HoTaCu4Ge2O12: ML-estimated bulk modulus = 170 GPa

Ba0.92Pt4Sb9.2Si2.8: ML-estimated bulk modulus = 61 GPa

Co2Se3Sn3: ML-estimated bulk modulus = 80 GPa

As4FH4NO6: ML-estimated bulk modulus = 19 GPa

B2CRh2Y: ML-estimated bulk modulus = 210 GPa

Te0.8S0.2: ML-estimated bulk modulus = 18 GPa

N2Ru: ML-estimated bulk modulus = 400 GPa

MoO8P2: ML-estimated bulk modulus = 42 GPa

Ag3Ru: ML-estimated bulk modulus = 140 GPa

Bi3O17V5: ML-estimated bulk modulus = 70 GPa